Machine-learning estimates, not calculations

1. film of NbN(10-10) [P-6m2] on NbB(001) [Cmcm]: ML-r2SCAN+rVV10 work of separation (WoS) 3.49 J/m2
2. film of Hf3Ge2(100) [P4/mbm] on PdSi(011) [Pnma]: ML-r2SCAN+rVV10 work of separation (WoS) 3.14 J/m2